Properties predicted by machine learning (not simulated directly).

ML-r2SCAN meta-GGA gives Mg2ScO2(AlO3) in Pbam a cohesive energy of 6.11 eV/atom.
ML-r2SCAN meta-GGA predicts that BaSrCu4Si2 in P-6m2 has a cohesive energy of 3.87 eV/atom.